Rough figures, taken from calculations and perturbed at random

approximate r2SCAN run on Nb, substitutional Cr on the Nb sublattice diffusing with a Nb vacancy, bcc finished: migration enthalpy (in all three dimensions) = 0.52 eV
approximate r2SCAN run on HfO2 [Pca21], interstitial S atom in charge state +2, polar orthorhombic finished: migration enthalpy (along [0 0 1]) = 1.16 eV